# Learned estimates of DFT results for real and hypothetical materials (not simulated directly)

We ran ML-r2SCAN meta-GGA on LiBi2OsO6 (lithium bismuth osmium oxide) [Fm-3m] and found that its minimum lattice thermal conductivity is 1.01 W m⁻¹ K⁻¹.